Machine-learning estimates, not calculations

Task: estimate the ML-HSE06 result for Ta substituting B and migrating via a B vacancy, q = -2 in zinc-blende BAs.
Answer: migration barrier 3.66 eV

Task: estimate the ML-estimated HSE06 result for N substituting for O next to a Li_i interstitial in C-type Sc2O3.
Answer: binding energy of the 0 complex 0.52 eV

Task: estimate the ML-HSE06 result for the B_Y-Se_O complex in bixbyite Y2O3.
Answer: reaction energy gain for B_Y(-2) + Se_O(0) → B_Y–Se_O(-2) 1.62 eV

Task: estimate the ML-predicted HSE06 result for As replacing a C atom paired with I on the C site in 4H-SiC (P63mc) (remark: shallow levels aren't counted).
Answer: transition level below conduction band (+3/+2) 1.53 eV

Q: What does surrogate HSE06 give for the Ag_Zr-Co_i pair in monoclinic ZrO2?
A: The binding energy (attraction positive) for Ag_Zr(-3) + Co_i(+1) → Ag_Zr–Co_i(-2) is 1.29 eV.

Task: estimate the ML-estimated HSE06 result for the first-neighbour pair formed by a single Nb atom replacing Ga and W occupying one Zn site in InGaZnO4 (P2/m) (an ordered alloy) (remark: shallow levels aren't counted).
Answer: position of the +6/+5 level above the VBM 1.3 eV

Q: What does ML-estimated HSE06 give for the first-neighbour pair formed by Mo at a site normally held by In and one Nb atom in place of a host In atom in bixbyite In2O3?
A: The fixed-charge binding energy (q = +3) is -0.54 eV.

Task: estimate the surrogate r2SCAN result for the Ti_Zn-V_Zn pair in charge state -2 in ZnO (P63mc) (wurtzite).
Answer: long-range migration barrier 1.33 eV

Q: What does ML-estimated HSE give for lanthanum at the aluminum position complexed with a vanadium interstitial in wurtzite AlN (P6_3mc)?
A: The binding energy (positive if they attract) (La_Al(0) + vanadium_i(+1) → La_Al–vanadium_i(+1)) is 0.47 eV.

Q: What does ML-predicted HSE06 give for the V_N-Na_i pair in orthorhombic Si2N2O?
A: The equilibrium binding energy at mid-gap is 1.92 eV.

Task: estimate the surrogate r2SCAN result for diffusing F interstitials in charge state +1 in Ge (diamond-cubic).
Answer: migration barrier 1.15 eV

Task: estimate the ML-HSE06 result for Li on Ga's site next to Si on Ga's site in zinc-blende GaP.
Answer: energy lowering upon pairing, Li_Ga(-2) + Si_Ga(+1) → Li_Ga–Si_Ga(-1) 0.77 eV